Approximate values from a learned model for materials that may not exist.

[ML-r2SCAN+rVV10] monoclinic Ba3Na2Sr3Nb2S12 (P21/m) (remark: without LO-TO splitting): highest-frequency Γ mode without LO–TO splitting = 440 cm-1
[ML-DFT-r2SCAN] YNi4B2 (P42/mnm): ΔE_f = -0.4 eV atom⁻¹